Properties predicted by machine learning for known or invented materials (not calculations)

When a neutral Cu-site vacancy (V_Cu) in copper metaborate CuB2O4 (under copper-rich conditions) is calculated with ML-DFT (r2SCAN), the formation energy E_f is 3.9 eV. When a neutral Be vacancy in BeSiSb2 in Pna21 (Be-rich) is calculated with ML-DFT (r2SCAN), the formation energy E_f is 1.6 eV. When a neutral Al vacancy in Cs21Al7SbTe21Se2 in P1 (Al-rich) is calculated with ML-r2SCAN+rVV10, the formation energy E_f is 2.2 eV. We ran ML-DFT (r2SCAN) on a neutral N-site vacancy (V_N) in Hf2HgYN2 in P6_3/mmc (under nitrogen-rich conditions) and found that its formation energy E_f is 4.6 eV. We ran ML-DFT (r2SCAN) on a neutral Ni-site vacancy (V_Ni) in Pb9Ni3Ti2Hf25 in P6_3/mcm (under nickel-rich conditions) and found that its formation energy E_f is 1.8 eV. We ran ML-DFT (r2SCAN) on a neutral Rh-site vacancy (V_Rh) in iron rhodium in P2 (under rhodium-rich conditions) and found that its formation energy E_f is 1.7 eV. When a neutral O-site vacancy (V_O) in Sr2BaTeO6 in R-3 (under oxygen-rich conditions) is calculated with ML-DFT (r2SCAN), the formation energy E_f is 3.6 eV. When a neutral O-site vacancy (V_O) in FeGaP2O8 in P3_221 (under oxygen-rich conditions) is calculated with ML-r2SCAN+U, the formation energy E_f is 4.2 eV. When a neutral K vacancy in KCd2InTe4 in I-42m (K-rich) is calculated with ML-r2SCAN+rVV10, the formation energy E_f is 3.1 eV. We ran ML-DFT (r2SCAN) on a neutral Pd-site vacancy (V_Pd) in PdMo in Pmma (under palladium-rich conditions) and found that its formation energy E_f is 2.6 eV. We ran ML-DFT (r2SCAN) on a neutral Pt-site vacancy (V_Pt) in IrRhPtTa in Pmmm (under platinum-rich conditions) and found that its formation energy E_f is 2.8 eV. We ran ML-r2SCAN+rVV10 on a neutral Mg vacancy in Mg3BeTe4 in P-43m (Mg-rich) and found that its formation energy E_f is 4.1 eV. When a neutral Co-site vacancy (V_Co) in Al2CoLi in P4/mmm (under cobalt-rich conditions) is calculated with ML-DFT (r2SCAN), the formation energy E_f is 1.5 eV. When a neutral Mn-site vacancy (V_Mn) in Ru3MnSi4 in R3 (under manganese-rich conditions) is calculated with ML-DFT-PBEsol, the formation energy E_f is 1.1 eV. When a neutral Bi-site vacancy (V_Bi) in Bi4RuMgCa2 in I-4m2 (under bismuth-rich conditions) is calculated with ML-r2SCAN+rVV10, the formation energy E_f is 0.8 eV. We ran ML-DFT (r2SCAN) on a neutral Ta-site vacancy (V_Ta) in Ta4Na2O11 in P-1 (under tantalum-rich conditions) and found that its formation energy E_f is 15.2 eV. When a neutral Se vacancy in Hf2Te13Se3S24O12 in P-1 (Se-rich) is calculated with ML-r2SCAN+rVV10, the formation energy E_f is 0.6 eV. We ran ML-r2SCAN+rVV10 on a neutral Te-site vacancy (V_Te) in Ag3Te2 in Ibam (under tellurium-rich conditions) and found that its formation energy E_f is 1.0 eV. We ran ML-DFT (r2SCAN) on a neutral C-site vacancy (V_C) in Nb2HfC2 in R-3m (under carbon-rich conditions) and found that its formation energy E_f is 2.5 eV. We ran ML-DFT (r2SCAN) on a neutral Zn-site vacancy (V_Zn) in Zn3Zr3N in Fd-3m (under zinc-rich conditions) and found that its formation energy E_f is 2.2 eV. We ran ML-r2SCAN+U on a neutral Co vacancy in CoWF6 in Fm-3m (Co-rich) and found that its formation energy E_f is 3.0 eV. When a neutral Ge-site vacancy (V_Ge) in Y4GeSe3 in Pm-3m (under germanium-rich conditions) is calculated with ML-DFT (r2SCAN), the formation energy E_f is 3.2 eV. We ran ML-DFT (r2SCAN) on a neutral Zn-site vacancy (V_Zn) in ZnSrSi2 in Pnma (under zinc-rich conditions) and found that its formation energy E_f is 0.9 eV. We ran ML-DFT (r2SCAN) on a neutral Pr-site vacancy (V_Pr) in Ga8Cu4Pr in I4/mmm (under praseodymium-rich conditions) and found that its formation energy E_f is 2.5 eV.